Estimates from a network trained on simulations for known or invented materials

With ML-r²SCAN+rVV10 with HSE06 band edges, we obtain for the Mo (110)–CaWO₄ (001) interface an electron Schottky barrier of 1.26 eV.
Calculations on monoclinic Li₂Cr₃Te₃O₁₆ (P2₁, monoclinic) with ML-r2SCAN yield a m_e* of 12.3 m_0.
Calculations on cubic BaAu₆O₄ (Fm3̄m, cubic) with ML-r²SCANh yield a predicted electronic band gap of 2.38 eV.
Calculations on monoclinic Sc₃In₄Ag₃Se₉S₃ (P2₁, monoclinic) with ML-r2SCAN yield a m_e* of 0.55 m_0.